Machine-learning estimates, not calculations

{"formula": "monoclinic HfO2", "case": "single Zr atom replacing Hf paired with Re at a site normally held by Hf at nearest-neighbour distance", "xc": "ML-estimated HSE06", "remark": "shallow levels aren't counted", "energy of the -1/-2 transition above the valence band top [eV]": 5.06}
{"formula": "4H-SiC", "case": "nearest-neighbor pair of titanium replacing a silicon atom and nitrogen on the silicon site", "xc": "ML-HSE06", "complex binding energy with E_F at the valence band's top [eV]": 0.32}
{"formula": "ZnSe", "sg": "F-43m", "case": "mobile interstitial Ta [+1], zinc-blende", "xc": "ML-HSE06", "rate-limiting migration barrier [eV]": 1.2}
{"formula": "cubic diamond (C)", "case": "Ag_C-Be_C pair", "xc": "ML-predicted HSE06", "remark": "shallow levels aren't counted", "energy of the 0/-1 transition below the conduction band bottom [eV]": 2.71}
{"formula": "monoclinic ZrO2", "case": "barium on the zirconium site next to nickel replacing a zirconium atom", "xc": "ML-estimated HSE06", "binding energy for all-neutral constituents [eV]": 1.54}
{"formula": "monoclinic Ga2O3", "case": "one Si atom in place of a host O atom as a nearest neighbour of substitutional Hf on the Ga site", "xc": "surrogate HSE06", "remark": "shallow levels aren't counted", "+3/+1 transition level relative to the CBM (downward) [eV]": 2.09}
{"formula": "wurtzite GaN", "case": "nearest-neighbor pair of a Sn_Ga substitution and Re in place of one Ga atom", "xc": "ML-estimated HSE06", "binding energy associated with Re_Ga(+3) + Sn_Ga(+1) → Re_Ga–Sn_Ga(+4) [eV]": -1.46}
{"formula": "silicon", "case": "Ga_Si with a neighbouring V_Si, q = +1", "xc": "surrogate HSE06", "energy barrier for diffusion (excluding formation) [eV]": 1.51}
{"formula": "crystalline InGaZnO4, with Ga and Zn ordered in rows", "case": "Sc occupying one Zn site and a single Cd atom replacing Ga side by side", "xc": "surrogate HSE06", "remark": "shallow levels aren't counted", "transition level below conduction band (+1/0) [eV]": 2.67}
{"formula": "bulk 2H-MoS2", "case": "N on S's site next to a vacancy of Mo", "xc": "ML-predicted HSE06", "binding energy (positive if they attract) (Fermi level at the conduction band's bottom) [eV]": -0.61}
{"formula": "ZB GaAs", "case": "Fe at a site normally held by Ga in the first coordination shell of one In atom in place of a host Ga atom", "xc": "surrogate HSE06", "pair binding energy (Fe_Ga(0) + In_Ga(0) → Fe_Ga–In_Ga(0)) [eV]": 0.04}
{"formula": "MgO", "sg": "Fm-3m", "case": "interstitial H next to interstitial Ni", "xc": "estimated HSE06", "remark": "shallow levels aren't counted", "ε(+2/+1) referenced to the valence band edge [eV]": 3.13}